SnAl5La5 in #187 was studied in ML-r2SCAN, where its optical dielectric constant (real part, 633 nm) equals -0.5.

Within ML-r2SCAN with spin–orbit coupling, Bi3Pa9Li4K12O38 in #19 is found to have a spin splitting of the conduction band of 0.0 meV.